Calculated results with some random noise added

## polar orthorhombic HfO$_2$ [Pca2$_1$, orthorhombic], migration of the Br interstitial, 1+ charge state
approximate r²SCAN results
migration barrier (along [1 0 0]): 1.55 eV

## theta-Al$_2$O$_3$, V$_\text{Al}$–Hf$_\text{Al}$ complex
approximate HSE results
binding energy (positive if they attract) (between neutral defects): 4.95 eV

## 3C-SiC [F$\bar{4}$3m, cubic], V$_\text{Si}$-mediated Sb$_\text{Si}$ diffusion, 1+ charge state, unpaired electrons: 2
approximate r²SCAN results
migration barrier (in all three dimensions): 5.75 eV